tetragonal CoGe$_{5}$Se (space group P4/mmm, #123) | ML-DFT (r2SCAN) | C$_{66}$: 53.9 GPa